Predictions of a model fitted to DFT for materials that may not exist (not first-principles results).

When RbKSiS$_3$ [C2/m, monoclinic] is calculated with ML-r2SCAN+rVV10 shifted to the HSE06 gap, the absorption coefficient at 589 nm from direct transitions is 0 per μm.
When Tl9Cr4Ag3W8O42 [Immm] is calculated with ML-r2SCAN shifted to the HSE06 gap, the absorption coefficient at 589 nm from direct transitions is 0 per μm.